Properties predicted by machine learning (not simulated directly):

Compound & Space group & System & Functional & γ_surf [J/m2] \\
\hline
BiSnSc & Cmcm & (010) face & ML-r²SCAN & 0.5 \\